Machine-learning estimates, not calculations

Formula & Space group & System & Method & Remark & Result \\
\hline
3C-silicon carbide & - & V$_{\mathrm{Si}}$-mediated Re$_{\mathrm{Si}}$ diffusion, charge state +1 & ML-r2SCAN & - & migration barrier 5.45 eV \\
sapphire (alumina) & - & substitutional Ti on the Al site neighboring substitutional As on the O site & estimated HSE06 & shallow levels aren't counted & transition level below conduction band (+4/+3) 6.96 eV \\
zinc blende gallium antimonide & F-43m & substitutional N on the Sb site neighboring substitutional Be on the Ga site & ML-predicted HSE06 & - & binding energy (positive if they attract) (between neutral defects) 0.01 eV \\
zinc blende ZnS & F-43m & substitutional O on the S site neighboring substitutional Nb on the Zn site & estimated HSE06 & - & binding energy (positive if they attract) (Nb_Zn(0) + O_S(0) → Nb_Zn–O_S(0)) 0.36 eV \\
monoclinic zirconia & P2$_{1}$/c & substitutional Mg on the Zr site neighboring substitutional Ga on the O site & ML-predicted HSE06 & - & binding energy (positive if they attract) (Ga_O(+1) + Mg_Zr(-2) → Ga_O–Mg_Zr(-1)) 1.57 eV \\
monoclinic hafnium oxide & P2$_{1}$/c & interstitial N neighboring interstitial N & surrogate HSE06 & shallow levels aren't counted & transition level above valence band (+2/0) 2.35 eV \\
zinc blende ZnTe & - & S interstitial migration, charge state 0 & surrogate r2SCAN & - & migration barrier 0.67 eV \\
β-Ga2O3 & C2/m & Si on Ga's site next to interstitial Li & estimated HSE06 & - & binding energy (positive if they attract) (Fermi level at mid-gap) -0.36 eV \\